Machine-learning estimates for materials that may not exist (not simulated directly):

Compound, Symmetry, Method, Static dielectric constant ε0
CuAlP2N6, R3, ML-r2SCAN and r2SCAN+rVV10, 11.1
K3Se3Cl, Amm2, ML-r2SCAN and r2SCAN+rVV10, 6.38
WMo2Se4O2, P3m1, ML-r2SCAN and r2SCAN+rVV10, 12.2
Rb2Pd3US6, Fmmm, ML-PBEsol+U, 13.1
Ag4SiSe4, I-4, ML-r²SCAN, 12.9
NBF4, Pnma, ML-r²SCAN, 3.90
Li2CuScO4, P21/c, ML-r²SCAN, 20.3
InAl2P3, Imm2, ML-r²SCAN, 10.4
NaInSe2, C2/c, ML-r²SCAN, 14.2
Sc3FeSbWO9, R3, ML-r2SCAN+U and PBEsol+U, 24.4
LaBiO3, P21/m, ML-r²SCAN, 22.2
fresnoite-type Ba2VSi2O8, -, "ML-r2SCAN+U, with HSE06's ε∞", 10.6
CrVRuO6, P42nm, ML-PBEsol+U, 51.5
InAlTe3, Cc, ML-r2SCAN and r2SCAN+rVV10, 11.5
Bi4MnS7, C2/m, ML-r²SCAN, 80
NaSr2Fe2N3, C2/c, ML-r2SCAN and HSE06, 13.2
CsPSF2, Pnma, ML-r²SCAN, 5.88
CuFe2NaTe4, I-42m, ML-r2SCAN+U and PBEsol+U, 16.3
Hg2GeS4, I-4, ML-r2SCAN and r2SCAN+rVV10, 15.3
SrMg10Zn19S30, P4/mbm, ML-r2SCAN and r2SCAN+rVV10, 8.8
TmCoSeO6, P-31c, ML-r2SCAN+U and HSE06, 11.9
Gd3Mg3V2O11, P-1, ML-r²SCAN, 21.9
BaFe2S3, Pm, ML-r2SCAN+rVV10 and PBEsol+U, 20.0
KZnB3O6, P-1, ML-r²SCAN, 5.33
Mg4Ga2Te4Se3, Cccm, ML-r2SCAN and r2SCAN+rVV10, 9.5
K4HfZn4TeSe7, R3m, ML-r2SCAN and r2SCAN+rVV10, 11.7
RbSrBrCl4, Pnma, ML-HSEsol, 8.8
gamma-Ba4Ta2O9, P63/m, ML-r2SCANh, 15.5
NaCoGaF6, P-31c, ML-r2SCAN+U and HSE06, 5.38
TmMoO4Cl, P-1, ML-r²SCAN, 9.0
Li5MnF8, Cmmm, ML-r2SCAN+U and HSE06, 7.8
SbP4O12, Pc, ML-r²SCAN, 8.0